Predictions of a model fitted to DFT for known or invented materials.

CaZnSe2 (Pnma) was studied in ML-r2SCAN+rVV10, where its E(VB) − E(VB−1) equals 0.005 eV.
Ru6H16Br6S6 (P21/c) was studied in ML-r2SCAN+rVV10, where its E(VB) − E(VB−1) equals 0.002 eV.
Ga10Ge20H21I15O6 (Pna21) was studied in ML-r2SCAN+rVV10, where its E(VB) − E(VB−1) equals 0.006 eV.
Ni2C6P2O9 (P-43m) was studied in ML-r2SCAN+rVV10, where its E(VB) − E(VB−1) equals 0.000 eV.
Within ML-r2SCAN+rVV10, RbAg2IrBr6 (R-3) is found to have an E(VB) − E(VB−1) of 0.006 eV.
Within ML-r²SCAN, Y2GeB2O8 (Pbcn) is found to have an E(VB) − E(VB−1) of 0.000 eV.
Within ML-r2SCAN+rVV10, CsRbAc2Se2S2 (R3m) is found to have an E(VB) − E(VB−1) of 0.002 eV.
Within ML-r2SCAN+rVV10, BiGaHf2Ti4O16 (P-1) is found to have an E(VB) − E(VB−1) of 0.059 eV.
C2H3Hg2N3O5S (C2/c) was studied in ML-r2SCAN+rVV10, where its E(VB) − E(VB−1) equals 0.002 eV.
Within ML-r²SCAN, Na2Ru(NO2)4Cl2 (P21/c) is found to have an E(VB) − E(VB−1) of 0.000 eV.
Within ML-r2SCAN+rVV10, BaSrCdTe3 (Pnma) is found to have an E(VB) − E(VB−1) of 0.002 eV.
Within ML-r²SCAN, Sr2AgNdO4 (P4/mmm) is found to have an E(VB) − E(VB−1) of 0.010 eV.